ML-DFT (r2SCAN) gives ZnSiOx glass (Zn:Si = 68:32) (remark: a learned potential made the glass) a low-frequency dielectric constant of 9.2. ML-DFT (r2SCAN) gives melt-quenched amorphous B0.55Hf0.17Sc0.14Y0.14O1.59 (remark: a learned potential made the glass) a low-frequency dielectric constant of 10.3.